Estimated by a model fitted to DFT

With estimated DFT-HSE06, we obtain for C interstitial migration in zincblende ZnSe (F-43m, cubic) (neutral charge state) a migration barrier of 1.16 eV.
Calculations on substitutional B on the Si site adjacent to substitutional Mg on the Ge site in zincblende Si0.5Ge0.5 (an ordered alloy) with ML-predicted DFT-HSE06 (remark: shallow levels aren't counted) yield a (-1/0) acceptor level above the valence band of 0.17 eV.
Calculations on Al interstitial migration in fluorite-type CaF2 (Fm-3m, cubic) (1- charge state) with surrogate DFT-r2SCAN yield a migration barrier of 0.97 eV.
Calculations on substitutional Na on the Si site adjacent to substitutional Te on the N site in beta-Si3N4 with ML-DFT-HSE06 yield a binding energy for Na(Si)′ + Te(N)• ⇌ (Na(Si)-Te(N))× (isolated defects minus complex) of 3.53 eV.
With estimated DFT-HSE06, we obtain for substitutional Si on the Ga site adjacent to a Ga-site vacancy in hexagonal GaN a binding energy for Si(Ga)• + V(Ga)× ⇌ (Si(Ga)-V(Ga))• (isolated defects minus complex) of 0.42 eV.
With ML-DFT-HSE06, we obtain for S on Ge's site next to interstitial K in diamond-cubic Ge (Fd-3m) (remark: shallow levels aren't counted) a (0/+1) donor level above the valence band of 0.74 eV.
Calculations on substitutional Lu on the Hf site adjacent to an interstitial Cr atom in monoclinic HfO2 (P2_1/c, monoclinic) with surrogate DFT-HSE06 yield a binding energy for Lu(Hf)′ + Cr(i)•• ⇌ (Lu(Hf)-Cr(i))• (isolated defects minus complex) of 0.7 eV.
With ML-predicted DFT-HSE06, we obtain for substitutional Li on the Y site adjacent to substitutional S on the O site in cubic Y2O3 (Ia-3, cubic) (remark: shallow levels aren't counted) a (+2/+4) transition level below the conduction band of 4.73 eV.